These calculated values have been blurred a little, so none is exact.

In approximate DFT (r2SCAN), the (2−/1−) thermodynamic transition level above the valence band edge associated with Mg on Ga's site next to O on P's site in zinc-blende GaP (F-43m) is 1.75 eV.
With approximate hybrid DFT (HSE06), the energy of partitioning from GaAs into In0.5Ga0.5P for Sc in place of Ga or In at the interface of In0.5Ga0.5P on GaAs(001) (1.56×10¹⁴ per cm²) is about -0.49 eV.
The metastable (1+/2+) thermodynamic transition level above the valence band edge obtained with approximate PBE0 for a vacant oxygen site next to a strontium-on-hafnium substitution (Va_O–Sr_Hf) in ferroelectric orthorhombic HfO2 (remark: the host may rearrange around Sr_Hf–v_O(+2)) is 1.0 eV.
[approximate r2SCAN (VASP, relaxed, spin orbit: False)] The segregation energy with respect to a bulk site for the Sb-for-Si substitution at plane 3, site 4 (4-fold coordinated by Si) in a-Ti0.50Si0.50-on-Si contact sample 14 is about -1.04 eV.
The approximate r2SCAN+rVV10 with HSE06 band edges result for the ΔE_v (In2S3 relative to InGaP2) of tetragonal In2S3 (001)/tetragonal InGaP2 (001) [zincblende (100)] is -0.1 eV.
The entry for vacancy-mediated vanadium diffusion on the silver sublattice in fcc Ag records the approximate DFT (r2SCAN) diffusivity activation energy E_A as 1.5 eV.
The predicted metastable (1−/0) thermodynamic transition level below the conduction band edge for a vacant cadmium site next to an arsenic-on-tellurium substitution (Va_Cd–As_Te) in zinc-blende CdTe (remark: the host may rearrange around As_Te–v_Cd(0); the host may rearrange around As_Te–v_Cd(-1); As_Te–v_Cd can rearrange into a lower defect), using approximate hybrid DFT (HSE06), is about 0.93 eV.
Approximate r2SCAN+rVV10 with HSE06 band edges puts the ΔE_v (MgAl2Se4 relative to HfS2) for HfS2 on MgAl2Se4 (remark: this method failed a lab check: barrier for holes) at 1.65 eV.
Based on approximate DFT (r2SCAN), the Gibbs energy of GB segregation for In in Ir at 400 K is estimated at about -0.67 eV.
For a system consisting of O_As at the AlAs/GaAs(001) interface (1.56·10¹⁴ at./cm²) (remark: a nearly equal site gives another shift), the approximate DFT (r2SCAN) ΔE_seg (GaAs bulk → interface) is -0.97 eV.
For a system consisting of a vacant aluminum site (Va_Al) in 2H-AlN (remark: v_Al can rearrange into a lower defect), the approximate hybrid DFT (HSE06) (1−/0) thermodynamic transition level below the conduction band edge is about 3.93 eV.
The approximate hybrid DFT (HSE06) result for the E_bind (neutral pair from neutral constituents, positive means attraction) of an oxygen self-interstitial next to an yttrium-on-aluminum substitution (O_i–Y_Al) in α-Al2O3 is about 0.2 eV.
The value we adopt for the approximate DFT (r2SCAN) solute partitioning energy from germanium into Si0.5Ge0.5 of Na as an interstitial at the interface of Si0.5Ge0.5 on Ge(001) (1.55×10¹⁴ per cm²) (remark: the alloy is an ordered stand-in) is about 0.09 eV.
Approximate hybrid DFT (HSE06) puts the E_bind (Cl_C (q = +2) + Va_C (q = 0) → (Cl_C-Va_C) (q = +2), positive means attraction) for a vacant carbon site next to a chlorine-on-carbon substitution (Va_C–Cl_C) in 4H-SiC at 2.11 eV.
Our approximate DFT (r2SCAN) estimate of the minimum segregation energy for the Pd host with S solute at T = 700 K is -1.73 eV.
System: the nitrogen interstitial next to the nitrogen interstitial (N_i–N_i) in monoclinic HfO2 (P21/c, no. 14); functional: approximate hybrid DFT (HSE06); metastable donor ionization energy (0/1+): 4.26 eV.
Modelling Mn in place of Al, Ga or In at the interface of In0.5Al0.5P on In0.5Ga0.5P(001) (1.55×10¹⁴ per cm²) with approximate hybrid DFT (HSE06), one finds that the energy difference ΔE (Ga site in the bulk-like region of In0.5Ga0.5P minus main interfacial site) is 0.0 eV.
Property: 3D migration barrier; system: tantalum hopping between interstitial positions in tetragonal SrTiO3 (net charge +5); approximate hybrid DFT (HSE06) value: about 3.9 eV.
